Neural-network predictions

formula, space group, method, polaron effective mass m*_p (electron) [m_0]
Sr₄Zr₃O₁₀, No. 42, ML-r2SCAN+rVV10 and r2SCAN, 1.7
Sr[B(OH)₄]₂, No. 2, ML-r2SCAN+rVV10 and r2SCAN, 1.0
BaSrTe₂, No. 166, ML-r2SCAN+rVV10 and r2SCAN, 0.5
GeFeS, No. 52, ML-r2SCAN+rVV10 and r2SCAN, 1.3
Sc₂InN₃, No. 193, ML-r²SCAN, 0.6
AuReO4, Cmcm, ML-r²SCAN, 3.0
Al₂Ge₃N₄, No. 29, ML-r²SCAN, 0.7
RbTh₂(AsO₄)₃, No. 19, ML-r²SCAN, 1.0